Machine-learning estimates, not calculations

Q: What does ML-predicted r²SCAN+rVV10 give for a film of cubic LuMg (100) on orthorhombic Ta3N5 (110) (remark: this method failed a lab check: work of separation)?
A: The W_sep is 2.9 J/m^2.

Task: estimate the ML-predicted r²SCAN+rVV10 result for a film of cubic TaN (100) on trigonal CaI2 (0001) (remark: this method failed a lab check: work of separation).
Answer: W_sep 0.3 J/m^2

Task: estimate the ML-predicted r²SCAN+rVV10 result for a film of trigonal Pd3P2S8 (0001) on rhombohedral TlErS2 (0001).
Answer: W_sep 0.2 J/m^2

Q: What does ML-predicted r²SCAN+rVV10 give for a film of rhombohedral In6WO12 (11-20) on orthorhombic ThS2 (100)?
A: The W_sep is 1 J/m^2.

Q: What does ML-predicted r²SCAN+rVV10 give for a film of orthorhombic NiSi (011) on rhombohedral As (0001)?
A: The W_sep is 1 J/m^2.

Q: What does ML-predicted r²SCAN+rVV10 give for Rh (001) in contact with thortveitite-structured Y2Si2O7 (111) (remark: this method failed a lab check: a work of adhesion's change between two substrates)?
A: The W_sep is 1.1 J/m^2.

Task: estimate the ML-predicted r²SCAN+rVV10 result for a film of orthorhombic Si2N2O (110) on tetragonal SrCu2O2 (100).
Answer: W_sep 2.4 J/m^2

Q: What does ML-predicted r²SCAN+rVV10 give for a film of orthorhombic HfGe2 (010) on hexagonal LaCu2 (10-11)?
A: The W_sep is 2.6 J/m^2.

Task: estimate the ML-predicted r²SCAN+rVV10 result for a film of cubic ZnTe (110) on orthorhombic CsO (010).
Answer: W_sep 0.3 J/m^2

Q: What does ML-predicted r²SCAN+rVV10 give for a film of cubic Rh (111) on rhombohedral InSe (0001) (remark: this method failed a lab check: work of separation)?
A: The W_sep is 1.2 J/m^2.

Task: estimate the ML-predicted r²SCAN+rVV10 result for Ru (0001) in contact with orthorhombic perovskite-structured LaGaO3 (100) (remark: this method failed a lab check: a work of adhesion's change between two substrates).
Answer: W_sep 1.7 J/m^2

Task: estimate the ML-predicted r²SCAN+rVV10 result for P63/mmc Mg(0001) on Fd-3m NdPt2(100).
Answer: W_sep 2.4 J/m^2

Q: What does ML-predicted r²SCAN+rVV10 give for a film of hexagonal Ta2GaC (0001) on hexagonal MoP (0001)?
A: The W_sep is 6.4 J/m^2.

Q: What does ML-predicted r²SCAN+rVV10 give for P4132 Ta3Al2C(110) on R-3 Mo3Te4(11-20)?
A: The W_sep is 2.3 J/m^2.

Q: What does ML-predicted r²SCAN+rVV10 give for Cu (001) in contact with Si-terminated W5Si3-structured Mo5Si3 (110) (remark: this method has passed no lab check, and failed one on pairs that react)?
A: The W_sep is 3.2 J/m^2.

Task: estimate the ML-predicted r²SCAN+rVV10 result for a film of cubic Ti3InN (111) on hexagonal Ti2GaC (0001).
Answer: W_sep 4.7 J/m^2

Q: What does ML-predicted r²SCAN+rVV10 give for R-3m Bi(01-12) on F-43m DyNiSb(110) (remark: this method failed a lab check: work of separation)?
A: The W_sep is 1.2 J/m^2.

Q: What does ML-predicted r²SCAN+rVV10 give for a film of tetragonal Ni3P (110) on rhombohedral RbNdO2 (0001) (remark: this method failed a lab check: work of separation)?
A: The W_sep is 0.6 J/m^2.

Task: estimate the ML-predicted r²SCAN+rVV10 result for a film of orthorhombic LaScO3 (111) on rhombohedral KHoS2 (10-14).
Answer: W_sep 1.1 J/m^2

Task: estimate the ML-predicted r²SCAN+rVV10 result for Tl(0001) on HfO2(100) (polar orthorhombic hafnia structure) (remark: this method failed a lab check: a work of adhesion's change between two substrates).
Answer: W_sep 0.5 J/m^2

Q: What does ML-predicted r²SCAN+rVV10 give for a film of tetragonal CoPt (101) on rhombohedral NaHoS2 (10-11) (remark: this method failed a lab check: work of separation)?
A: The W_sep is 1.3 J/m^2.

Task: estimate the ML-predicted r²SCAN+rVV10 result for a film of hexagonal MnSb (10-10) on tetragonal AgAlSe2 (101) (remark: this method failed a lab check: work of separation).
Answer: W_sep 0.7 J/m^2

Task: estimate the ML-predicted r²SCAN+rVV10 result for R-3m PtTe(0001) on R-3m Sr2NI(0001) (remark: this method failed a lab check: work of separation).
Answer: W_sep 0.2 J/m^2

Task: estimate the ML-predicted r²SCAN+rVV10 result for a film of cubic ErAs (100) on hexagonal Os (0001).
Answer: W_sep 2.7 J/m^2